Surrogate-model predictions

diamond-cubic Ge in Fd-3m, C occupying one Ge site in the first coordination shell of an interstitial Cl atom by surrogate HSE06 → binding energy (positive if they attract) (Fermi level at mid-gap) 0.5 eV
β-Si3N4 in P63/m, Sn on Si's site next to interstitial Cr by ML-estimated HSE06 → binding energy in the neutral charge state 0.85 eV
silicon, extra Cu atom between lattice sites as a nearest neighbour of the Ta_Si substitutional defect by ML-predicted HSE06 → binding energy when E_F lies at mid-gap -0.06 eV
rutile TiO2 in P42/mnm, first-neighbour pair formed by Cu substituting for Ti and B occupying one Ti site by surrogate HSE06 → association energy for B_Ti(+1) + Cu_Ti(0) → B_Ti–Cu_Ti(+1) 0.93 eV
crystalline InGaZnO4, with Ga and Zn ordered in rows, nearest-neighbour configuration of Ca at a site normally held by Ga and As substituting for O by ML-estimated HSE06 → binding energy with pair and constituents neutral 1.83 eV
MgO in Fm-3m, interstitial Be next to one Ti atom in place of a host Mg atom by surrogate HSE06 → binding energy of the complex formed via Ti_Mg(0) + Be_i(0) → Ti_Mg–Be_i(0) 0.72 eV
wurtzite ZnO, substitutional Mg on the Zn site in the first coordination shell of a single Mg atom replacing Zn by estimated HSE06 → binding energy for all-neutral constituents -0.01 eV
Cu2O in Pn-3m, extra, interstitial H atom next to a Ni_i interstitial by surrogate HSE06 → fixed-charge binding energy for H_i(-1) + Ni_i(0) → H_i–Ni_i(-1) 0.42 eV
bixbyite In2O3 in Ia-3, K_i-Mn_i complex by ML-HSE06 → energy lowering upon pairing, K_i(+1) + Mn_i(+2) → K_i–Mn_i(+3) -0.55 eV
rutile SnO2, Ca at a site normally held by Sn immediately neighbouring Cu at a site normally held by Sn by ML-predicted HSE06 → binding energy for Ca_Sn(0) + Cu_Sn(0) → Ca_Sn–Cu_Sn(0) 1.5 eV
monoclinic HfO2, complex of a titanium atom occupying a hafnium site and substitutional tungsten on the hafnium sublattice by surrogate HSE06 → binding energy for all-neutral constituents 0.12 eV
zinc-blende CdTe, As on Te's site next to Si on Cd's site by ML-HSE06 → binding energy with pair and constituents neutral 1.96 eV
2H-AlN, Ba on Al's site next to P on N's site by ML-estimated HSE06 → energy released by the reaction Ba_Al(+1) + P_N(+2) → Ba_Al–P_N(+3) 2.33 eV
orthorhombic Si2N2O, Be_Si substitutional defect as a nearest neighbour of the B_Si substitutional defect by ML-HSE06 → defect-pair binding energy for B_Si(-1) + Be_Si(-1) → B_Si–Be_Si(-2) -0.03 eV
zinc-blende ZnSe, interstitial Mn in the first coordination shell of a single Se vacancy by ML-estimated HSE06 → energy lowering upon pairing, v_Se(0) + Mn_i(+1) → v_Se–Mn_i(+1) 1.24 eV
theta-Al2O3, N_O-Ni_i complex by ML-HSE06 → energy gain upon N_O(-1) + Ni_i(0) → N_O–Ni_i(-1) 0.44 eV